{"compound": "ordered MgBr0.5Cl1.5", "space_group": "R-3m, no. 166", "system": "H_i defect", "method": "ML-DD-RSH-CAM", "remark": "further charges may be stable", "(+1/0) donor level above the valence band [eV]": 4.9}
{"compound": "Mo2Ga3Al7", "space_group": "P321", "method": "ML-r²SCAN", "ΔEf [eV/atom]": -0.2}
{"compound": "Fe2TeSe2", "space_group": "I41md", "method": "ML-r²SCAN and r²SCAN+rVV10", "static dielectric constant κ": 11}
{"compound": "amorphous Sb25As16Te33S26", "method": "ML-HSE06", "remark": "a learned potential made the glass", "estimated electronic band gap ignoring tail states [eV]": 1.6}
{"compound": "LaPd5 on Ge(111)", "method": "ML-r²SCAN", "interfacial energy σ [J/m2]": -0.7}
{"compound": "beta-lithium boronitride", "system": "Ga_N defect", "method": "ML-r²SCAN with HSE06 band edges", "remark": "further charges may be stable", "(+1/0) donor level above the valence band [eV]": 1.8}
{"compound": "La7SbTe4S4", "space_group": "Immm, no. 71", "method": "ML-r²SCAN", "resistivity ρ at 300 K [μΩ·cm]": 51}
{"compound": "half-Heusler YPtSb (110) covered by tetragonal SrTiN2 (001), fit 2", "method": "ML-r²SCAN+rVV10", "remark": "this method failed a lab check", "work of separation W_sep [J/m2]": 1.0}
{"compound": "yttrium orthoniobate", "space_group": "C2/c, no. 15", "system": "Mg_Y defect, under the most favorable growth conditions for the defect", "method": "ML-r²SCAN with HSE06 band edges", "remark": "further charges may be stable", "energy of defect formation with the Fermi level at the gap centre [eV]": 0.7}
{"compound": "SnI2 homobilayer", "method": "ML-r²SCAN+rVV10", "remark": "this method failed a lab check", "ideal work of separation [J/m2]": 0.19}
{"compound": "Mg3CaTe4", "space_group": "P-3m1, no. 164", "system": "(0001)-oriented surface, from the bulk band edges", "method": "ML-r²SCAN+rVV10", "ionisation energy [eV]": 5.3}
{"compound": "MgCrRh4In2", "space_group": "P4/mmm", "method": "ML-r²SCAN", "estimated energy band gap [eV]": 0.0}